About these data: all values are estimated by a machine-learned model of the named method and are neither calculated nor measured. Some random noise has been added.

Evaluating the separation energy per unit area (after relaxation, impurity kept on the side that minimizes the energy) for the interface between Ta(110) and N-terminated ε-Fe2N-type Ta2N(-12-11) containing 2.9 atoms/nm² of N (remark: this method has passed no lab check, and failed one on pairs that react) with ML-r²SCAN+rVV10 gives 4.2 J m⁻².
Question: For the Ba-S pair (Ba_Cd–S_Te) in cadmium(II) telluride, what is the binding energy (positive if they attract) (between neutral defects) in ML-HSE06? Answer: about 0.56 eV.
The value we adopt for the ML-r²SCAN+rVV10 relaxed separation work of the Ag(111)-on-Ru-terminated caesium chloride-type RuSi(111) interface carrying Cl at a coverage of 2/3 ML (remark: this method has passed no lab check, and failed one on pairs that react) is about 0.9 J m⁻².
In this work, the work of adhesion (energy per area to part the interface into relaxed surfaces, leaving the impurity where the energy is lower) for the La(001)-on-Hf-terminated orthorhombic perovskite-type SrHfO3(101) interface carrying 4.5 O atoms per square nanometre (remark: this method failed a lab check: a work of adhesion's change between two substrates) at the ML-r²SCAN+rVV10 level is 2.01 J m⁻².
